# Learned estimates of DFT results for possibly hypothetical materials

| Crystal | Theory | Remark | Electron barrier [eV] |
|---|---|---|---|
| monolayer WSe2 on Ag(110) | ML-r2SCAN+rVV10 with HSE06 band edges | this method failed a lab check | 0.49 |